Surrogate-model predictions

compound	space group	system	functional	remark	result
cubic BN	-	F on N's site next to Ti on B's site	ML-HSE06	-	pair binding energy at total charge +3 -0.96 eV
SiGe, ordered as zinc blende (the real alloy is random)	-	complex of Mn replacing a Si atom and S in place of one Ge atom	ML-HSE06	-	binding energy (positive if they attract) (Fermi level at the conduction band's bottom) 1.16 eV
α-quartz SiO2	-	Li at a Si site paired with substitutional Sc on the Si sublattice	surrogate HSE06	-	binding energy (positive if they attract) (Li_Si(+1) + Sc_Si(-1) → Li_Si–Sc_Si(0)) 2.64 eV
beta-Ga2O3	C2/m	Be on Ga's site next to interstitial Co	ML-predicted HSE06	shallow levels aren't counted	location of ε(+2/+1) above the valence band edge 0.61 eV
InGaZnO4	P2/m	Al on In's site next to Li on Zn's site, an ordered alloy	surrogate HSE06	shallow levels aren't counted	thermodynamic 0/-1 level above the valence band 0.67 eV
HfZrO4	Pc	vacant Hf site directly beside a single Zr vacancy, an ordered alloy	surrogate HSE06	-	binding energy for E_F pinned at the conduction band's bottom -1.37 eV
CuAu-type InGaAs2	-	N on the As site next to a P atom occupying an In site, an ordered alloy	ML-HSE06	-	binding energy of the 0 complex 0.56 eV
silicon	-	Ag on Si's site next to interstitial Na	estimated HSE06	shallow levels aren't counted	+1/0 level, VBM-referenced 0.37 eV
cubic diamond (C)	-	Ge on C's site next to a vacancy of C	ML-predicted HSE06	-	pair binding energy (Ge_C(0) + v_C(-2) → Ge_C–v_C(-2)) 8.46 eV
monoclinic HfO2	-	interstitial Cu next to interstitial K	ML-estimated HSE06	-	binding energy, neutral complex from neutral partners 1.47 eV
zinc-blende InP	-	C on P's site next to Sb on In's site	ML-predicted HSE06	-	equilibrium binding energy at mid-gap 0.88 eV
ZnSe	F-43m	interstitially diffusing Sc [+3], zinc-blende	estimated r2SCAN	-	migration barrier 1.33 eV
Si2N2O	Cmc21	first-neighbour pair formed by the Te-on-N substitution and the Si vacancy	ML-predicted HSE06	shallow levels aren't counted	position of the -2/-3 level above the VBM 4.63 eV
SrTiO3	I4/mcm	diffusing N interstitials with charge +5, tetragonal	ML-estimated r2SCAN	-	kinetic barrier to long-range diffusion 1.73 eV
germanium	-	S_Ge-Te_Ge complex	ML-predicted HSE06	-	fixed-charge binding energy (q = 0) 1.67 eV
TiC	-	vacancy-mediated K_Ti (V_Ti partner), rock-salt	estimated r2SCAN	-	migration energy 4.76 eV
ZnTe	-	W_Zn-V_Zn pair carrying total charge 0, zinc-blende	ML-estimated HSE06	-	long-range migration barrier 1.86 eV
2H-AlN	-	Mo_Al-V_Al complex	ML-predicted HSE06	-	binding energy at E_F = the valence band's top -0.48 eV
SnO	P4/nmm	Lu_i, q = +3, tetragonal	ML-r2SCAN	-	activation energy for migration 1.03 eV
zinc-blende ZnS	-	interstitial Se atom carrying total charge +2	surrogate r2SCAN	-	migration energy 1.05 eV
monoclinic ZrO2	-	Ba_Zr-In_Zr pair	surrogate HSE06	shallow levels aren't counted	location of ε(0/-1) above the valence band edge 0.83 eV
cuprite Cu2O	-	nearest-neighbor pair of Ge replacing a Cu atom and substitutional F on the O sublattice	surrogate HSE06	-	binding energy (positive if they attract) (Fermi level at mid-gap) 1.2 eV
wurtzite GaN	-	nearest-neighbour configuration of the Hf_Ga substitutional defect and an interstitial Ga atom	estimated HSE06	-	binding energy (positive if they attract) (Hf_Ga(+1) + Ga_i(+1) → Hf_Ga–Ga_i(+2)) -0.09 eV
zinc-blende BAs	-	Br on As's site next to Ca on B's site	estimated HSE06	-	stabilization energy of the pair in Br_As(+2) + Ca_B(-1) → Br_As–Ca_B(+1) 1.86 eV